Estimates, from a fitted model

Columns: ML-estimated room-temperature resistivity [μΩ cm]; ML-estimated Debye temperature [K]
Ti0.3W0.7C | 62, 620
SmZnPt3 | 39, 258
TmGe2Pd | 58, 278
CaCu2As2 | 53, 281
LuMn2B2O | 140, 500
SrFeNiAs2 | 100, 244
Zr4LaN3 | 64, 423
Y6Sn2Cl | 150, 254